compound & symmetry & method & remark & result \\
\hline
Si(110)/YH$_{2}$ interface, with segregated Er & - & ML-r2SCAN with HSE06 band edges & this method failed a lab check; 4f levels left out & n-type Schottky barrier 0.3 eV \\
Sr$_{2}$V$_{4}$WO$_{11}$ & C2 & ML-r2SCAN+U & - & compression modulus 105 GPa \\
β-Al1.5In0.5O3/β-Al0.75In0.5Ga0.75O3 on β-Al0.75Ga1.25O3(001) & - & an ML model of a dielectric-dependent hybrid + SOC & this method failed a lab check & VBO (β-Al$_{1.5}$In$_{0.5}$O$_{3}$ − β-Al$_{0.75}$In$_{0.5}$Ga$_{0.75}$O$_{3}$) -0.4 eV \\
(113)-oriented CrRh$_{6}$Al surface & P4/mmm & ML-DFT-r2SCAN & - & surface energy σ 2.3 J m⁻² \\